ML-r2SCAN meta-GGA predicts that CdAl2SiN4 (space group R-3) has a volume of 11.3 Å³/atom.

ML-r2SCAN with HSE06 band edges predicts that a K atom occupying a Ba lattice site in hexagonal perovskite Ba3MgSb2O9 (at the chemical potential limit most favorable to the defect) (remark: further charges may be stable) has a formation energy with Fermi level at valence band top (charge +1) of 1.79 eV.

ML-r2SCAN meta-GGA gives Gd3Y9B16Rh44 (space group Cm) a colour CIELAB (L*) of 79.7.

ML-r2SCAN meta-GGA predicts that Y3ErZn3Ag3 (space group P2/m) has a sunlight absorbed by an opaque piece of 37.7 %.